Rough figures, taken from calculations and perturbed at random

compound & symmetry & case & theory & remark & result \\
\hline
α-alumina & - & Cl_{O}–Zn_{Al} complex & approximate HSE06 & - & binding energy of the complex ((Cl_{O}-Zn_{Al}) (q = +1) formed from Cl_{O} (q = +1) + Zn_{Al} (q = 0), > 0 is attractive) 1.24 eV \\
wurtzite AlN & P63mc & Ge on Al's site next to Zn on Al's site & approximate HSE06 & - & binding energy of the complex (neutral defects, > 0 is attractive) 4.61 eV \\
4H-silicon carbide & - & Mg_{Si}–V_{Si} complex & approximate HSE06 & Mg_Si–v_Si(0) can rearrange into a lower defect; Mg_Si–v_Si(-1) can rearrange into a lower defect; the host may rearrange around Mg_Si–v_Si(-1); Mg_Si–v_Si can rearrange into a lower defect & acceptor ionization energy (0/1-) 1.37 eV \\
ferroelectric orthorhombic hafnium oxide & - & Mg_{Hf}–Mg_{Hf} complex & approximate HSE06 & the host may rearrange around Mg_Hf–Mg_Hf(0); the host may rearrange around Mg_Hf(0) & binding energy of the complex ((Mg_{Hf}-Mg_{Hf}) (q = 0) formed from Mg_{Hf} (q = 0) + Mg_{Hf} (q = 0), > 0 is attractive) 1.69 eV \\